Surrogate-model predictions for known or invented materials (not simulated directly):

- crystalline W3PdIr4 on amorphous ZrO2 with 4.5 O/nm² between them: ML-r2SCAN (remark: a learned potential made the glass) unrelaxed work of adhesion 3.04 J/m^2
- Sr0.5Ca0.5SnO3/SrZr0.75Sn0.25O3 (substrate: PbSnO3(001)): an ML model of a dielectric-dependent hybrid+SOC (remark: this method failed a lab check) CBM of SrZr0.75Sn0.25O3 relative to Sr0.5Ca0.5SnO3 2.04 eV